K2Cu2ThSe4 (space group C2/m, no. 12), Th-on-Cu antisite defect (ThCu) by ML-hybrid DFT (HSE06) (remark: further charges may be stable) -> charge-state transition level (+/0) referenced to the VBM 1.5 eV
Ni3Te2 (space group R32) by an ML model of the bands' velocities (r2SCAN, with PBEsol's spin-orbit correction) -> ħω_p (r²SCAN) 3.3 eV
Al-Si-Y-O glass (cation ratio Al:Si:Y = 58:39:3) by ML-hybrid DFT (HSE06) (remark: a learned potential made the glass) -> predicted E_gap (incl. tail states) 5.6 eV
crystalline Ta3Be–a-Al2O3 interface, with 7 interfacial O atoms per nm² by ML-DFT (r2SCAN) (remark: a learned potential made the glass) -> unrelaxed work of separation 1.9 J m-2
Si0.84375Ge0.15625/Si0.03125Ge0.96875 heterojunction, (001) orientation, at the in-plane lattice constant of In0.0625Ga0.9375As by ML-HSE06 + spin-orbit coupling (remark: this method failed a lab check) -> Ec(Si0.03125Ge0.96875) - Ec(Si0.84375Ge0.15625) 0.6 eV
MgZn3O4 (space group P-43m), interstitial Mg, in the growth that favours it most by ML-r2SCAN with HSE06 band edges (remark: further charges may be stable) -> formation energy for EF in the middle of the band gap 1.0 eV
amorphous B38Si33Y21Zr8 oxide by ML-DFT (r2SCAN) (remark: a learned potential made the glass) -> zero-frequency dielectric constant 8
Rb2BaW2O8 (space group R-3m, no. 166) by ML-hybrid DFT (HSE06) -> predicted bandgap energy 6.5 eV
GeZr3O8 (space group P1, no. 1) by ML-DFT (r2SCAN) -> lattice contribution to the thermal conductivity at 300 K (directional average, single isotope per element, r2SCAN + BTE) 5 W/mK
K2LaAcTe4 (space group P2/m, no. 10), La monovacancy (VLa) by ML-hybrid DFT (HSE06) (remark: further charges may be stable) -> charge-state transition level (0/-) referenced to the VBM 0.7 eV
bilayer HgSc2S4 by ML-r2SCAN+rVV10 (remark: this method failed a lab check) -> ideal work of separation 0.38 J m-2
CdS(10-10)–Ti interface by ML-DFT (r2SCAN) -> interface energy -1.6 J m-2
Sc2Ir5GaB2 (space group P4/mbm, no. 127), Ga and Sc on each other's sites, charge: 0 by ML-DFT (r2SCAN) -> close anti-site pair energy 2.3 eV
Ca3Ni6Fe2P4 (space group Immm, no. 71) by ML-DFT (r2SCAN) -> E_form -0.7 eV atom⁻¹
InP(110)–AuCu interface by ML-DFT (r2SCAN) -> interface energy 0.7 J m-2
CuMg(OH)4 (space group I-42m, no. 121) by ML-r2SCAN+U -> predicted bandgap energy 2.6 eV
orthorhombic K3SbS4, temperature: 300 by ML-DFT (r2SCAN) -> lattice contribution to the thermal conductivity at 300 K (directional average, single isotope per element, r2SCAN + BTE) 0.4 W/mK
HfGe2O4 (space group P4_2/mbc, no. 135) by ML-DFT (r2SCAN) -> high-frequency relative permittivity 4.8
Ti12Mn5Ni3Ag3Sn (space group P4/mmm, no. 123) by ML-DFT (r2SCAN) -> ħω_p 2.8 eV
a-SiO2/(Li,Tl)Ox/a-HfO2 (Li:Tl = 50:50 in the interlayer) by ML-DFT (r2SCAN) (remark: a learned potential made the glass; this method failed a lab check; the HfO2 is largely crystalline) -> gate threshold voltage shift -1.09 V
LuMgGaS4 (space group Imma, no. 74) by ML-DFT (r2SCAN) -> αV/3 at 300 K 8 10⁻⁶/K
CaZr0.75Sn0.25O3/KTaO3 heterojunction, (001) orientation, at the in-plane lattice constant of SrTiO3 by an ML model of a dielectric-dependent hybrid + spin-orbit coupling (remark: this method failed a lab check) -> Ev(CaZr0.75Sn0.25O3) - Ev(KTaO3) -0.2 eV
Sn(100) on a TiB(101) substrate by ML-r2SCAN+rVV10 (remark: this method failed a lab check) -> work of separation W_sep 2.3 J m-2
monolayer SnS2 on Sc(0001) by ML-r2SCAN+rVV10 with HSE06 band edges (remark: this method failed a lab check) -> electron barrier height 0.9 eV
AlZn2B3S8 (space group C2/c) by ML-r2SCAN+rVV10 -> predicted bandgap energy 2.5 eV
CsK2Ag2Cl7 (space group Pmma) by ML-r2SCAN+rVV10 -> ħω_p 2.3 eV
Rb2CrO4 (space group Pnma), (021) surface, from the bulk band edges by ML-hybrid DFT (HSE06) -> ionization energy 7.3 eV
LuNiO2 (space group C2/m, no. 12), T/K = 300 by ML-r2SCAN+U -> isotopically pure lattice thermal conductivity 12 W/mK
SrAg5(11-21) (P6/mmm)/VB2(10-11) (P6/mmm) stack by ML-r2SCAN+rVV10 (remark: this method failed a lab check) -> work of separation W_sep 2.0 J m-2
Ir(110)–ML InSe interface by ML-r2SCAN+rVV10 with HSE06 band edges (remark: this method failed a lab check) -> electron barrier height 0.7 eV
(111)-oriented Fe3Si13 surface (space group Amm2, no. 38) by ML-RPBE -> DFT (RPBE) adsorption energy for O* -0.9 eV
Ta3Tc–a-ZrO2 interface, with 7 interfacial O atoms per nm² by ML-DFT (r2SCAN) (remark: a learned potential made the glass; this method failed a lab check) -> effective work function (EWF) 4.0 eV